Estimated by a model fitted to DFT

compound, space group, case, theory, remark, 0/-1 thermodynamic level (from VBM) [eV]
2H-MoS2, P63/mmc, "copper atom occupying a molybdenum site paired with an extra, interstitial chlorine atom", ML-predicted HSE06, shallow levels aren't counted, 0.36